Estimates, from a fitted model

Columns: ML-estimated highest phonon frequency [wavenumbers]; ML-estimated Young's modulus [GPa]; ML-estimated Debye temperature [kelvin]
osmium fluoride OsF₄ is 694 43.3 223
copper dysprosium oxide CuDyO₂ is 677 103 314
cubic lead iodide PbI₄ [I-43m] is 158 13.5 93.3
La-Au-Bi compound LaAuBi₂ is 121 64 158
Li₀.₈Se₀.₂Si is 494 77 470
La1.7Nd0.3O3 is 545 133 360
orthorhombic CuC₂P₃ [Cmcm] is 1452 43.3 290
NaAl(NH₂)₄ is 3460 39.4 443
NiAg(SO₄)₂ is 1203 66 343
nickel hydride NiH₃ is 1522 157 622
Hf0.2Zr0.8SiO4 is 1018 272 683
praseodymium cobalt arsenide Pr₂Co₁₂As₇ is 318 179 365
monoclinic neodymium tantalum sulfide NdTaS₄ [P2₁/c] is 403 81 274
Rb2Na2MnMo2O9 is 905 48.8 294
sodium rubidium indium fluoride NaRb₂InF₆ is 503 57 306
gallium telluride GaTe₃ is 227 39.6 178